A fitted model's guesses for materials that may not exist

ML-r2SCAN with HSE06's shift gives amorphous Si54B46 oxynitride with 5% N (remark: a learned potential made the glass; this method failed a lab check) an estimated Tauc gap of 6.95 eV.

ML-r2SCAN with HSE06's shift predicts that amorphous Si27In73 (remark: a learned potential made the glass; this method failed a lab check) has an estimated Tauc gap of 0.80 eV.

ML-r2SCAN with HSE06's shift predicts that amorphous Zr₀.₆₃Mg₀.₃₇Ox (remark: a learned potential made the glass; this method failed a lab check) has an estimated Tauc gap of 5.28 eV.

ML-r2SCAN with HSE06's shift gives amorphous AlLuLaOx (Al:Lu:La = 59:22:19) (remark: a learned potential made the glass; this method failed a lab check) an estimated Tauc gap of 5.88 eV.

ML-r2SCAN with HSE06's shift predicts that amorphous Al87Mg13 oxynitride with 10% N (remark: a learned potential made the glass; this method failed a lab check) has an estimated Tauc gap of 4.88 eV.

ML-r2SCAN with HSE06's shift predicts that amorphous silicon niobium lanthanum oxynitride (Si₀.₅₃Nb₀.₃₈La₀.₀₉O₁.₀₅N₀.₇₃) (remark: a learned potential made the glass; this method failed a lab check) has an estimated Tauc gap of 3.41 eV.

ML-r2SCAN with HSE06's shift predicts that amorphous Al₀.₆Y₀.₂₄Si₀.₁₁P₀.₀₅Ox (remark: a learned potential made the glass; this method failed a lab check) has an estimated Tauc gap of 6.11 eV.

ML-r2SCAN with HSE06's shift gives amorphous Zr₀.₅Bi₀.₄₃Ti₀.₀₇Ox (remark: a learned potential made the glass; this method failed a lab check) an estimated Tauc gap of 3.67 eV.

ML-r2SCAN with HSE06's shift gives amorphous La₀.₇Ta₀.₂₁Si₀.₀₉Ox (remark: a learned potential made the glass; this method failed a lab check) an estimated Tauc gap of 5.18 eV.

ML-r2SCAN with HSE06's shift gives amorphous silicon tellurium oxynitride (Si₀.₈₁Te₀.₁₉O₀.₇₆₂N₀.₈₂₅) (remark: a learned potential made the glass; this method failed a lab check) an estimated Tauc gap of 3.52 eV.

ML-r2SCAN with HSE06's shift predicts that amorphous Si₀.₉₃P₀.₀₇Ox (remark: a learned potential made the glass; this method failed a lab check) has an estimated Tauc gap of 8.03 eV.

ML-r2SCAN with HSE06's shift predicts that amorphous Hf95Lu5 oxynitride with 50% N (remark: a learned potential made the glass; this method failed a lab check) has an estimated Tauc gap of 3.20 eV.

ML-r2SCAN with HSE06's shift predicts that amorphous Si₀.₄₆Ge₀.₂₉Ba₀.₂₅Ox (remark: a learned potential made the glass; this method failed a lab check) has an estimated Tauc gap of 5.39 eV.

ML-r2SCAN with HSE06's shift gives amorphous silicon lanthanum boron aluminum oxynitride (Si₀.₅La₀.₃B₀.₁₆Al₀.₀₄O₀.₈₅₇N₀.₅₉₅) (remark: a learned potential made the glass; this method failed a lab check) an estimated Tauc gap of 4.54 eV.

ML-r2SCAN with HSE06's shift gives amorphous Ti₀.₄₁Al₀.₃₁Ta₀.₂₈Ox (remark: a learned potential made the glass; this method failed a lab check) an estimated Tauc gap of 4.27 eV.

ML-r2SCAN with HSE06's shift predicts that amorphous Si₀.₆₇Y₀.₁₇Ti₀.₁₆Ox (remark: a learned potential made the glass; this method failed a lab check) has an estimated Tauc gap of 4.68 eV.

ML-r2SCAN with HSE06's shift predicts that amorphous Sb₀.₄₉Ge₀.₃₇S₀.₁₄ (remark: a learned potential made the glass; this method failed a lab check) has an estimated Tauc gap of 0.27 eV.

ML-r2SCAN with HSE06's shift predicts that amorphous hafnium aluminum oxynitride (Hf₀.₇₂Al₀.₂₈O₀.₇₄₄N₀.₇₄₄) (remark: a learned potential made the glass; this method failed a lab check) has an estimated Tauc gap of 3.42 eV.

ML-r2SCAN with HSE06's shift gives amorphous K15S85 (remark: a learned potential made the glass; this method failed a lab check) an estimated Tauc gap of 2.44 eV.

ML-r2SCAN with HSE06's shift gives amorphous Mg₀.₈₂Zr₀.₁₈Ox (remark: a learned potential made the glass; this method failed a lab check) an estimated Tauc gap of 4.98 eV.

ML-r2SCAN with HSE06's shift gives amorphous S₀.₅₂Si₀.₃₃Ge₀.₁₅ (remark: a learned potential made the glass; this method failed a lab check) an estimated Tauc gap of 1.84 eV.

ML-r2SCAN with HSE06's shift predicts that amorphous As₀.₃₃Sb₀.₂₉S₀.₂₁Se₀.₁₇ (remark: a learned potential made the glass; this method failed a lab check) has an estimated Tauc gap of 0.99 eV.

ML-r2SCAN with HSE06's shift predicts that amorphous P₀.₇₄Ti₀.₁₅Zr₀.₁₁Ox (remark: a learned potential made the glass; this method failed a lab check) has an estimated Tauc gap of 4.32 eV.

ML-r2SCAN with HSE06's shift predicts that amorphous W₀.₄₄Lu₀.₃₁Nb₀.₂₅Ox (remark: a learned potential made the glass; this method failed a lab check) has an estimated Tauc gap of 4.24 eV.

ML-r2SCAN with HSE06's shift predicts that amorphous Te₀.₄₁Sb₀.₃₈S₀.₂₁ (remark: a learned potential made the glass; this method failed a lab check) has an estimated Tauc gap of 0.86 eV.

ML-r2SCAN with HSE06's shift predicts that amorphous Se₀.₅₁Sn₀.₂₈Si₀.₂₁ (remark: a learned potential made the glass; this method failed a lab check) has an estimated Tauc gap of 1.20 eV.

ML-r2SCAN with HSE06's shift gives amorphous P40Co39Al21 oxide (remark: a learned potential made the glass; this method failed a lab check) an estimated Tauc gap of 4.44 eV.

ML-r2SCAN with HSE06's shift gives amorphous Ti₀.₅₉W₀.₃₃Ba₀.₀₈Ox (remark: a learned potential made the glass; this method failed a lab check) an estimated Tauc gap of 4.04 eV.

ML-r2SCAN with HSE06's shift gives amorphous Zn₀.₈₁W₀.₁Sn₀.₀₆In₀.₀₃Ox (remark: a learned potential made the glass; this method failed a lab check) an estimated Tauc gap of 2.89 eV.

ML-r2SCAN with HSE06's shift predicts that amorphous Ge₀.₅₈Se₀.₂₁Ba₀.₁₃S₀.₀₈ (remark: a learned potential made the glass; this method failed a lab check) has an estimated Tauc gap of 0.81 eV.

ML-r2SCAN with HSE06's shift predicts that amorphous Al80Sc20 oxide (remark: a learned potential made the glass; this method failed a lab check) has an estimated Tauc gap of 5.94 eV.

ML-r2SCAN with HSE06's shift predicts that amorphous Si₀.₅₆Y₀.₂₇Al₀.₁₇Ox (remark: a learned potential made the glass; this method failed a lab check) has an estimated Tauc gap of 6.50 eV.